Surrogate-model predictions

{"compound": "monoclinic HfO2", "space_group": "P21/c", "system": "Te substituting for O adjacent to the Ni interstitial", "method": "ML-predicted HSE06", "remark": "shallow levels aren't counted", "E(+8/+6) − E_VBM [eV]": 0.52}
{"compound": "α-Al2O3", "system": "Zn on Al's site next to interstitial O", "method": "surrogate HSE06", "remark": "shallow levels aren't counted", "position of the 0/-1 level above the VBM [eV]": 1.93}
{"compound": "4H-SiC", "space_group": "P63mc", "system": "nearest-neighbour pair of F occupying one C site and substitutional B on the Si site", "method": "ML-HSE06", "remark": "shallow levels aren't counted", "transition level above valence band (+2/+1) [eV]": 1.81}